Approximate values from a learned model (not simulated directly).

Calculations on Co8SiBiC4 (Immm) with ML-r2SCAN yield an Im ε_inter at ħω = 1.25 eV of 31.
Calculations on Al2NbO6 (P42/mnm) with ML-r2SCAN yield an Im ε_inter at ħω = 1.25 eV of 1.9.
Calculations on Cu5Ga5Te (P-6m2) with ML-r2SCAN yield an Im ε_inter at ħω = 1.25 eV of 51.
Calculations on Ti2Co2Rh2ZnIn (P-4m2) with ML-r2SCAN yield an Im ε_inter at ħω = 1.25 eV of 23.
With ML-r2SCAN, we obtain for TiV14In (P4/mmm) an Im ε_inter at ħω = 1.25 eV of 35.
Calculations on SrNiSn11 (C2/m) with ML-r2SCAN yield an Im ε_inter at ħω = 1.25 eV of 57.
With ML-r2SCAN, we obtain for LaRhCoSi2 (I-4m2) an Im ε_inter at ħω = 1.25 eV of 22.
With ML-r2SCAN, we obtain for TcBe4Si (F-43m) an Im ε_inter at ħω = 1.25 eV of 17.
With ML-r2SCAN, we obtain for AlIn3SiAg3Ir (R-3m) an Im ε_inter at ħω = 1.25 eV of 33.
With ML-r2SCAN, we obtain for PtAlO2 (R-3m) an Im ε_inter at ħω = 1.25 eV of 3.7.
With ML-r2SCAN, we obtain for MgRh4Ir3 (C2/m) an Im ε_inter at ħω = 1.25 eV of 68.
Calculations on Ca3Pd9AgB2 (P-3m1) with ML-r2SCAN yield an Im ε_inter at ħω = 1.25 eV of 28.